Machine-learning estimates, not calculations

Crystal; Symmetry; Case; Functional; Result
SiC; F-43m; Mg on interstitial sites [+2], 3C; ML-estimated r2SCAN; long-range migration barrier 2.54 eV
GaSb; -; interstitial Ni atom in the +1 charge state, zinc-blende; ML-estimated HSE06; migration barrier 0.27 eV
YOF; R-3m; Hf on interstitial sites in the +1 charge state, rhombohedral; ML-estimated HSE06; activation energy for migration 2.12 eV
BAs; -; interstitial Cr atom [+1], zinc-blende; ML-predicted HSE06; hopping barrier for long-range diffusion 1.91 eV
zinc-blende CdTe; -; interstitial Sb atom [+5]; surrogate r2SCAN; diffusion barrier 1.58 eV
wurtzite GaN; -; Cr on interstitial sites carrying total charge 0; estimated r2SCAN; migration barrier 1.57 eV
Si2N2O; -; Co(i), q = +3, orthorhombic; ML-estimated r2SCAN; migration barrier 0.69 eV
BeO; P63mc; S atom at an interstitial site [-2], wurtzite; estimated r2SCAN; hopping barrier for long-range diffusion 2.28 eV
BN; P63/mmc; Bi interstitial, q = 0, hexagonal; surrogate HSE06; hopping barrier for long-range diffusion 0.25 eV
GeO2; P42/mnm; S(O) diffusing via V(O) in charge state 0, rutile; ML-HSE06; hopping barrier for long-range diffusion 3.87 eV
TiO2; P42/mnm; W on interstitial sites in charge state +4, rutile; estimated r2SCAN; migration energy 1.75 eV
Si; Fd-3m; vacancy-mediated nickel diffusion, diamond-cubic, on Si's site, paired with a vacancy of Si, charge +1; ML-estimated HSE06; activation energy for migration 1.24 eV
Y2O3; Ia-3; S on O moving with a neighbouring V_O, q = 0, bixbyite; ML-estimated r2SCAN; long-range migration barrier 2.8 eV
cuprous oxide (Cu2O); Pn-3m, No. 224; migration of the vanadium interstitial, cuprite, 3+ charge state; ML-r2SCAN; migration barrier 0.79 eV
rock-salt MgO; -; interstitial As carrying total charge +1; surrogate r2SCAN; migration enthalpy 1 eV
bixbyite Sc2O3; -; interstitial Sr with charge +2; ML-estimated r2SCAN; migration energy 1.99 eV
LiTaO3; -; Pd interstitial in the 0 charge state, rhombohedral; surrogate HSE06; migration enthalpy 0.78 eV
CaF2; Fm-3m; Nb on Ca moving with a neighbouring V_Ca with charge -2, fluorite-type; ML-predicted r2SCAN; kinetic barrier to long-range diffusion 2.44 eV
Y3Al5O12; Ia-3d; migration of interstitial boron, garnet, charge -1; ML-estimated HSE06; diffusion barrier 1.38 eV
NiSi; Pnma; vacancy-assisted O on Ni sites (with V_Ni), orthorhombic; ML-predicted r2SCAN; kinetic barrier to long-range diffusion 2.31 eV
ZrO2; P42/nmc; Ge interstitial [+4], tetragonal; estimated r2SCAN; hopping barrier for long-range diffusion 2.42 eV
ZnO; P63mc; interstitial Pt in charge state +2, wurtzite; ML-estimated r2SCAN; rate-limiting migration barrier 1.02 eV
HfO2; -; C on the O site paired with a O vacancy in charge state -2, monoclinic; surrogate HSE06; migration energy 3.33 eV